At the ML-r2SCAN level, BaH2PbBr2F4 in P21/m, #11 shows a predicted gap slope with log volume of -0.32 eV.